Li3Y3Ge5W2O18 (P-1, no. 2) by ML-DFT-r2SCAN (remark: without LO-TO splitting) → highest Γ-point phonon frequency 845 cm⁻¹
amorphous Hf63Nb37 oxide by ML-r2SCAN with HSE06's shift (remark: a learned potential made the glass; this method failed a lab check) → predicted Tauc gap energy E_T 4.3 eV
ScW2Re2C4 (P-3m1), (01-11) surface by ML-DFT-r2SCAN → work function 4.2 eV
Li2O2 (P-62m), Nb on O's site by ML-r2SCAN with HSE06 band edges (remark: further charges may be stable) → (0/-) charge transition level above the VBM 3.4 eV
Sr3Fe3Si2O14 (I4_1, no. 80) by ML-r2SCAN+U → static dielectric constant 19
Na3LiZn2Si2S8 (P-4, no. 81), (100)-oriented surface by ML-DFT-r2SCAN → E_surf 0.4 J/m^2
NaLiS (Pm) by ML-DFT-r2SCAN → high-frequency dielectric constant ε_∞ (r2SCAN) 3.5
Y8Ge3TeSe4 (P-31m, no. 162) by ML-r2SCAN+rVV10 → modulus of rigidity (G) 49 GPa
KMgAs (P6_3/mmc, no. 194), (11-24)-oriented surface by ML-DFT-r2SCAN → IP 3.4 eV
La3Sn7/InP(110) contact by ML-DFT-r2SCAN → interfacial energy 0.0 J/m^2
Bi6GeSe10 (R-3m, no. 166) by ML-r2SCAN+rVV10 (remark: without LO-TO splitting) → highest Γ-point phonon frequency 189 cm⁻¹
Ti3Au/α-Ga2O3(0001) contact by ML-r2SCAN with HSE06 band edges (remark: this method failed a lab check) → barrier height Φ_Bn -0.1 eV
KNbO3–PbSnO3 heterointerface, strained to La0.5Y0.5Ga0.25Sc0.75O3 (001) by an ML model of a dielectric-dependent hybrid + SOC (remark: this method failed a lab check) → barrier height for holes going from the first layer to the second layer -0.4 eV
Si0.625Ge0.375/Ge0.96875Sn0.03125 on Si0.03Ge0.97(001) by ML-HSE06 + SOC (remark: this method failed a lab check) → barrier height for holes going from the first layer to the second layer -0.4 eV
Al3CuRh2Au6 (P4/mmm, no. 123) by ML-DFT-r2SCAN → plasma frequency 5.1 eV
CuTmO2 (P6_3/mmc, no. 194), temperature: 300 by ML-DFT-r2SCAN → average lattice thermal conductivity κ_L at room temperature without isotope scattering (Boltzmann transport equation, r2SCAN) 23 W/(m K)